| crystal | space group | system | method | remark | result |
|---|---|---|---|---|---|
| CaGaAlAs₂S | Imm2 | (010) facet | ML-r2SCAN | - | ionization energy 4.51 eV |
| YScGa₂Se₃S₃ | P-3m1 | - | ML-PBEsol+U | without LO-TO splitting | top optical phonon 382 cm-1 |
| Zr₃Nb₂Sb₃ | P6₃/mcm | - | ML-r2SCAN | - | energy of formation -0.58 eV/atom |
| Ba₆Sn₂NS | Pca2₁ | - | ML-r2SCAN+rVV10 | - | predicted band gap 0.00 eV |